Task: estimate the ML-r²SCAN+rVV10 with HSE06 band edges result for Fm-3m Al(111) on Fm-3m Li3Sb(110), fit 2 (remark: this method failed a lab check).
Answer: electron Schottky barrier 0.39 eV

Task: estimate the ML-DFT-r2SCAN result for the NaV$_3$S$_6$ (0001) surface (space group P$\bar{3}$1m, trigonal).
Answer: vacuum work function 3.31 eV

Task: estimate the ML-DFT-r2SCAN result for lithium tetrachlorogallate (space group P2$_1$/c, monoclinic).
Answer: estimated electronic band gap 5.19 eV

Task: estimate the ML-HSE06+SOC result for CdSe/GaSb on CdS0.5Te0.5(001) (remark: this method failed a lab check).
Answer: conduction band offset E$_c$(second layer) − E$_c$(first layer) 0.59 eV

Q: What does ML-DFT-PBEsol give for TaMoN (space group P-3m1)?
A: The formation energy from the elements is -0.79 eV per atom.

Task: estimate the ML-DFT-r2SCAN result for a dilute Mn impurity in ruthenium metal (space group P6$_3$/mmc, hexagonal).
Answer: enthalpy of solution from the pure element 0.14 eV

Q: What does an ML model of the study of adsorption in HSE06+D4 (starting from r²SCAN's structures) give for the (001) surface of Rb2SnO2S (space group Pnma)?
A: The fluorine adsorption energy E$_{ads}$ at the HSE06-D4 level is 1.05 eV.

Q: What does ML-DFT-r2SCAN give for the ThSn$_2$RhC (103) surface (space group I4/mmm, tetragonal)?
A: The surface energy per unit area is 0.91 J m⁻².

Q: What does ML-r²SCAN+rVV10 with HSE06 band edges give for a lithium dopant on a cadmium site in ordered Cd$_{0.5}$Zn$_{0.5}$Te (space group P$\bar{4}$m2, tetragonal) (remark: further charges may be stable)?
A: The acceptor ionization energy (0/1-) is 0.04 eV.

Task: estimate the ML-r²SCAN+rVV10 result for NbBrCl$_3$ (space group C2/m, monoclinic).
Answer: m$_h$* 14.7 m_e

Q: What does ML-r²SCAN+rVV10 give for the (10-1) surface of Zr2As3 (space group C2/m)?
A: The surface energy per unit area is 0.89 J m⁻².

Q: What does ML-DFT-r2SCAN give for SiSeTe (space group I2$_1$2$_1$2$_1$, orthorhombic)?
A: The bulk elastic modulus is 20.7 GPa.

Q: What does ML-DFT-r2SCAN give for Ba solute in Co at 900 K?
A: The intergranular segregation free energy is -2.18 eV.

Task: estimate the ML-DFT-r2SCAN result for the Co$_5$Ge (12$\bar{3}$2) surface (space group P$\bar{3}$m1, trigonal).
Answer: vacuum work function 4.67 eV

Q: What does ML-r²SCAN+rVV10 with HSE06 band edges give for a 1T-TaS$_2$ contact to 1L MoSe$_2$ (remark: this method failed a lab check)?
A: The electron Schottky barrier is 1.27 eV.

Q: What does ML-r²SCAN+rVV10 give for monolayer GaS on Zn(0001)?
A: The rigid work of separation is 0.32 J m⁻².

Q: What does ML-DFT-r2SCAN give for Al1 Mg6 Na1 S8 (space group Immm)?
A: The average LTC at 300 K excluding isotope scattering, from r2SCAN Boltzmann transport calculations is 5.0 W/m·K.

Task: estimate the ML-r²SCAN+rVV10 with HSE06 band edges result for Cu$_2$HgGeS$_4$(103) (I$\bar{4}$2m) deposited on SnO(001) (P4/nmm).
Answer: valence band offset E$_v$(film) − E$_v$(substrate) -0.51 eV

Q: What does ML-r²SCAN+rVV10 with HSE06 band edges give for a nitrogen dopant on a selenium site in germanium monoselenide (space group Pnma, orthorhombic) (Δμ at the growth limit of lowest defect ΔH$_f$) (remark: further charges may be stable)?
A: The formation energy with the Fermi level at midgap is 1.85 eV.

Task: estimate the ML-DFT-PBEsol result for Cd2Cu8O13 (space group P42/m).
Answer: formation energy from the elements -0.66 eV per atom

Task: estimate the ML-r²SCAN with HSE06 band edges result for Zr on Al's site in AlPO4 (space group P3121) (remark: further charges may be stable).
Answer: acceptor ionization energy (0/1-) 6.77 eV

Task: estimate the ML-DFT-r2SCAN result for Sr$_2$NiSi$_3$ (space group Fmmm, orthorhombic).
Answer: ρ(300 K) 35.1 uOhm cm

Task: estimate the ML-DFT-HSE06 result for a praseodymium dopant on an arsenic site in As$_6$S$_5$ (space group C2, monoclinic) (remark: further charges may be stable; 4f levels left out).
Answer: (1+/0) CTL above the VBM 0.36 eV

Task: estimate the ML-DFT-PBEsol result for the Mg$_2$HfO$_4$ (112) surface (space group P4$_1$22, tetragonal).
Answer: surface energy per unit area 1.46 J m⁻²

Q: What does ML-r²SCAN+rVV10 give for amorphous 85.7SiO<sub>2</sub>·9.7B<sub>2</sub>O<sub>3</sub>·4.6Y<sub>2</sub>O<sub>3</sub> (remark: a learned potential made the glass)?
A: The mass density (ρ) is 2.40 g/cc.

Q: What does ML-DFT-r2SCAN give for Ca$_3$Au$_4$ (space group Pnma, orthorhombic)?
A: The plasma frequency ω$_p$ is 3.45 eV.

Q: What does ML-r²SCAN+rVV10 with HSE06 band edges give for a nickel dopant on a magnesium site in AgMg$_2$InTe$_4$ (space group I$\bar{4}$2m, tetragonal) (remark: further charges may be stable)?
A: The acceptor ionization energy (0/1-) is 1.38 eV.

Q: What does ML-r²SCAN with HSE06's shift give for amorphous Si57B34Ni9 oxynitride with 11% N (remark: a learned potential made the glass; this method failed a lab check)?
A: The estimated Tauc gap energy E$_T$ is 5.40 eV.

Q: What does ML-DFT-r2SCAN give for Sc2TlSb (space group P63/mmc)?
A: The ρ(300 K) is 36.1 uOhm cm.

Task: estimate the ML-DFT-HSE06 result for N on O's site in CdZnO2 (space group Pna21) (remark: further charges may be stable).
Answer: acceptor ionization energy (0/1-) 1.40 eV

Task: estimate the ML-r²SCAN+rVV10 with HSE06 band edges result for a Pt$_3$Sn(111) contact to 1L MoTe$_2$ (remark: this method failed a lab check).
Answer: electron Schottky barrier 0.67 eV

Q: What does ML-HSE06+SOC give for Si0.9375Sn0.0625/Ge on Si(001) (remark: this method failed a lab check)?
A: The conduction band offset E$_c$(second layer) − E$_c$(first layer) is 0.42 eV.